These calculated values have been blurred a little, so none is exact

monoclinic hafnia in No. 14, complex formed by a lutetium atom occupying a hafnium lattice site and a tantalum atom occupying a hafnium lattice site ($\mathrm{Lu_{Hf}}$–$\mathrm{Ta_{Hf}}$) by approximate HSE06 -> pairing energy for $\mathrm{Lu_{Hf}}$[0] + $\mathrm{Ta_{Hf}}$[+] -> ($\mathrm{Lu_{Hf}}$–$\mathrm{Ta_{Hf}}$)[+] (energy cost of separating the pair) 0.04 eV